Calculated results with some random noise added

{"compound": "beta-Ga2O3", "system": "C-Li pair (C_O–Li_i)", "method": "approximate HSE06", "remark": "C_O–Li_i(+5) may not be converged; the host may rearrange around C_O–Li_i(+4); the host may rearrange around C_O–Li_i(+5)", "(5+/4+) level relative to the valence band maximum [eV]": 1.99}
{"compound": "monoclinic ZrO2", "system": "N-H pair (N_O–H_i)", "method": "approximate HSE06", "remark": "N_O–H_i(+6) may not be converged; N_O–H_i(+5) may not be converged", "(6+/5+) level relative to the valence band maximum [eV]": 0.97}
{"compound": "diamond cubic Si", "space_group": "Fd-3m", "system": "Au on Si's site next to In on Si's site", "method": "approximate HSE06", "remark": "at or just beyond a band edge in HSE06", "(2+/+) level relative to the valence band maximum [eV]": -0.12}
{"compound": "InGaZnO4", "space_group": "P2/m", "system": "Mg on Zn's site next to a vacancy of O, an ordered alloy", "method": "approximate HSE06", "(2+/0) level relative to the valence band maximum [eV]": 3.09}
{"compound": "monoclinic HfO2", "system": "Mg-Ti pair (MgHf–TiHf)", "method": "approximate HSE06", "(2-/3-) level relative to the valence band maximum [eV]": 4.6}
{"compound": "sapphire (Al2O3)", "system": "N-N pair (NO–NO)", "method": "approximate HSE06", "(2+/+) level relative to the valence band maximum [eV]": 1.79}
{"compound": "zinc-blende CdTe", "system": "vacancy-vacancy pair (VCd–VCd)", "method": "approximate HSE06", "remark": "v_Cd–v_Cd(0) can rearrange into a lower defect; the host may rearrange around v_Cd–v_Cd(0); v_Cd–v_Cd can rearrange into a lower defect", "(0/2-) level relative to the valence band maximum [eV]": 0.72}
{"compound": "cubic diamond (C)", "system": "Mg-S pair (MgC–SC)", "method": "approximate HSE06", "(0/2-) level relative to the valence band maximum [eV]": 4.55}
{"compound": "BN", "space_group": "F-43m", "system": "B vacancy", "method": "approximate HSE06", "(+/0) level relative to the valence band maximum [eV]": 0.61}
{"compound": "4H-SiC", "system": "Be-F pair (Be_Si–F_i)", "method": "approximate HSE06", "remark": "Be_Si–F_i can rearrange into a lower defect", "(-/3-) level relative to the valence band maximum [eV]": 2.64}
{"compound": "hexagonal La2O3", "space_group": "P-3m1", "system": "N on O's site next to interstitial H", "method": "approximate HSE06", "(0/2-) level relative to the valence band maximum [eV]": 4.17}
{"compound": "cubic BAs", "space_group": "F-43m", "system": "vacancy of As next to interstitial H", "method": "approximate HSE06", "remark": "v_As–H_i(0) can rearrange into a lower defect; v_As–H_i can rearrange into a lower defect", "(+/0) level relative to the valence band maximum [eV]": 0.29}